Estimates only: a machine-learned model predicted what each named method would give, and no value below is a calculation or measurement. Some random noise has been added.

Result for the 1NN complex of an interstitial Al atom with an extra F atom between lattice sites in β-Ga2O3, ML-HSE06 level, association energy (energy released on pairing, with all species neutral): about 4.4 eV.
With exchange and correlation described by ML-r2SCAN, the interfacial work of separation for Ir(111) deposited over 8.0 atoms/nm² of Cr on wolframite-type MgWO4(010) (remark: not checked against measurements) is 1.6 J/m².
For interstitial Ti attached to a vacancy decorated with two Mg on adjacent substitutional sites in Si, the sequential binding energy (energy with which the preformed neutral cluster holds one further neutral interstitial) at the ML-HSE06 level of theory is 1.86 eV.
For the dopant segregation energy (best interface site relative to the semiconductor interior, negative if the interface is preferred) for one vanadium atom in an interstitial position in the interfacial region of amorphous Zr0.7La0.3O1.85/Si(001) (remark: an idealized interface; a learned potential made the glass), the ML-r2SCAN value is -0.01 eV.
ML-r2SCAN segregation energy (final minus initial energy as the dopant leaves the semiconductor interior for the best interface site) for Te on a host lattice site sitting between the Bi film and the Si(001) surface (remark: an idealized interface): -1.4 eV.
Estimated incremental binding energy (separate cluster and interstitial minus the combined complex, all neutral) for an extra Ni atom between lattice sites bound to the vacancy-centred Sb4V cluster in Si (Fd-3m) (ML-HSE06): 1.64 eV.
At the ML-HSE06 level, the neutral binding energy (referenced to the two isolated neutral defects, positive if pairing is favoured) for fluorite CeO2 containing W at a site normally held by Ce and substitutional Re on the Ce site as nearest neighbours is 0.6 eV.
Within the ML-HSE06 approximation, the neutral binding energy (referenced to the two isolated neutral defects, positive if pairing is favoured) for the 1NN complex of the La_Al substitutional defect with one Zn atom in an interstitial position in Al2O3 (C2/m) takes the value about 0.3 eV.
In the ML-r2SCAN description of interstitial Au at the interface of Si(001) with an overlayer of Re (remark: an idealized interface), the best-site segregation energy is -3.5 eV.
With the ML-r2SCAN functional, the segregation energy for a single Cl interstitial at an interface site in the ZrSi (FeB type)/Ge(110) stack (remark: an idealized interface) works out to -2.0 eV.
The ML-r2SCAN functional places the segregation energy (best interface site versus semiconductor bulk, negative values favour pile-up) for an extra Zr atom between lattice sites at the Si(110) face beneath a layer of Ni3Ge (remark: an idealized interface) at -3.06 eV.
Next is an interstitial Zn atom at the interface of Si(001) with an overlayer of amorphous Al2Ti2O7 (remark: an idealized interface; a learned potential made the glass), where ML-r2SCAN puts the dopant segregation energy (best interface site relative to the semiconductor interior, negative if the interface is preferred) at -1.45 eV.
